These calculated values have been blurred a little, so none is exact

According to approximate HSE06, the (H_{i} + O_{i}) complex in monoclinic hafnium dioxide (P2_1/c, monoclinic) has a binding energy of the complex ((H_{i}-O_{i})^+ from H_{i}^+ + O_{i}^0, positive = bound) of 0.36 eV.